formula, symmetry, theory, reflectance (550 nm) [%]
tetragonal Mg₂Ba₅GeSi₂, P4/mbm, ML-r²SCAN, 42.0
monoclinic La₂Ag₂Cu₃, C2/m, ML-r²SCAN, 54.2